{"compound": "fergusonite-type NdTaO₄", "method": "ML-DFT-HSE06", "remark": "4f levels left out", "estimated band gap [eV]": 5.71}
{"compound": "Al₅B₃C₆", "space_group": "#8", "method": "ML-DFT-HSE06", "estimated band gap [eV]": 2.06}
{"compound": "YAuGeTe₃", "space_group": "#11", "method": "ML-DFT-HSE06", "estimated band gap [eV]": 0.78}
{"compound": "Ba₃GaAu₃S₇", "space_group": "#9", "method": "ML-DFT-HSE06", "estimated band gap [eV]": 2.32}
{"compound": "CaNa₂S₄", "space_group": "#63", "method": "ML-DFT-HSE06", "estimated band gap [eV]": 2.11}
{"compound": "TbHS", "space_group": "#194", "method": "ML-G0W0 with spin-orbit coupling", "remark": "4f levels left out", "estimated band gap [eV]": 3.13}
{"compound": "Ba₂Ca₂BiAsO", "space_group": "#107", "method": "ML-DFT-HSE06", "estimated band gap [eV]": 0.87}
{"compound": "Sr₂LaBiO₆", "space_group": "#12", "method": "ML-DFT-HSE06", "estimated band gap [eV]": 3.47}
{"compound": "Na₆PbI₈", "space_group": "#6", "method": "ML-DFT-HSE06", "estimated band gap [eV]": 3.80}
{"compound": "Gd₂H₈C₇Br₂N₄", "space_group": "#23", "method": "ML-DFT-HSE06", "estimated band gap [eV]": 4.65}
{"compound": "Co₃V(PO₄)₄", "space_group": "#6", "method": "ML-DFT-HSE06", "estimated band gap [eV]": 1.72}
{"compound": "Y3FeO6", "space_group": "R-3", "method": "ML-HSEsol", "estimated band gap [eV]": 3.84}